# Neural-network predictions (not simulated directly)

With ML-DFT-r2SCAN, we obtain for Zr₃Tl deposited on a-SiO₂ (remark: a learned potential made the glass; this method failed a lab check) an effective work function of 3.90 eV.
With ML-DFT-r2SCAN, we obtain for Ni₇Co₁₅FeMn₇ [P6₃/mmc, #194] a predicted band gap of 0.00 eV.
Calculations on HgCd₄Be₃Te₄S₄ [P2₁, #4] with ML-r²SCAN+rVV10 yield a shear modulus of 22.5 GPa.
Calculations on InTl₂I₃ [Immm, #71] with ML-r²SCAN+rVV10 (remark: without LO-TO splitting) yield a highest zone-center phonon frequency of 105 cm⁻¹.
With ML-HSEsol, we obtain for CdAg₁₆Sb₁₅Se₁₆S₁₅At [P1, #1] a predicted band gap of 1.43 eV.
With ML-DFT-r2SCAN, we obtain for Rh₄Ir₄Mo₅Cr₅ [C2/m, #12] a formation energy of -0.15 eV per atom.
Calculations on Li₃Sn₂GePt₃ [C2, #5] with ML-DFT-r2SCAN yield a formation energy of -0.63 eV per atom.
With ML-r²SCAN+rVV10 with HSE06 band edges, we obtain for Ni(001) on InTaO4(010) (wolframite structure) an electron barrier of 1.78 eV.
With ML-r²SCAN+rVV10, we obtain for amorphous Si₀.₇₂B₀.₂₈O₀.₄₁₃N₀.₉₆₄ (remark: a learned potential made the glass) a Young's modulus of 181 GPa.
Calculations on the Al₂AuSc (010) surface [Cmcm, #63] with ML-r²SCAN+rVV10 yield a surface energy of 1.57 J/m².
With ML-r²SCAN with HSE06 band edges, we obtain for ScGa on AlGaN2(000-1) (remark: this method failed a lab check) an electron barrier of 1.68 eV.
With ML-r²SCAN+rVV10, we obtain for AgTlB₂Cl₈ [R3̄, #148] a hole mass of 5.7 m_e.